Machine-learning estimates, not calculations

V₂AlC(0001) (P6₃/mmc) grown on Li₂ZrF₆(10-11) (P-31m) / ML-predicted r2SCAN+rVV10 (remark: this method failed a lab check: work of separation) / work of separation 0.54 J m-2